V_{Sb}⁰ in Ag1 Al1 As1 K2 Sb1 (space group C2/m) (Sb-rich) was studied in ML-r2SCAN, where its formation energy equals 2.72 eV.

V_{In}⁰ in In6 La1 Y5 (space group Immm) (In-rich) was studied in ML-r2SCAN, where its formation energy equals 1.40 eV.

Within ML-r2SCAN, Cd1 Cu2 Se3 Si1 Te1 (space group Cm) is found to have an enthalpy of formation of -0.40 eV/atom.

Within ML-r2SCAN, H1 Pd3 Tl1 (space group Pm-3m) is found to have an enthalpy of formation of -0.24 eV/atom.

Within an ML model of a dielectric-dependent hybrid + spin-orbit coupling, the β-In0.5Al1.5O3/β-Al1.25In0.25Ga0.5O3 heterojunction (substrate: β-Ga2O3(001)) (remark: this method failed a lab check) is found to have a ΔEv (β-Al1.5In0.5O3 relative to β-Al1.25In0.25Ga0.5O3) of -0.05 eV.

Within ML-r2SCAN, Sc as a dilute alloying solute in lanthanum (La) (space group I4/mmm) is found to have an enthalpy of dissolution of the solute from its elemental form of 0.33 eV.

V_{Ba} in Al1 Ba1 F1 O4 Si1 (space group C2/c) (in the growth that favours it most) was studied in ML-r²SCAN with HSE06 band edges (remark: further charges may be stable), where its energy of defect formation with the Fermi level at the gap centre equals 0.72 eV.

the Nb2CS2/ML MoTe2 junction was studied in ML-r²SCAN+rVV10 with HSE06 band edges (remark: this method failed a lab check), where its n-type Schottky barrier height equals 1.39 eV.

C in Al at 900 K was studied in ML-r2SCAN, where its GB segregation free energy equals -0.45 eV.

Cu as a dilute alloying solute in fcc gallium was studied in ML-r2SCAN, where its enthalpy of dissolution of the solute from its elemental form equals 0.13 eV.

Ba3 O4 Zn1(100) surface (space group I-43d) (from the bulk band edges) was studied in ML-HSE06, where its valence band maximum below the vacuum level equals 3.46 eV.

Within ML-r2SCAN, Mg1 Ni2 Pb1(111) surface (space group Fm-3m) is found to have an E_vac − EF of 3.62 eV.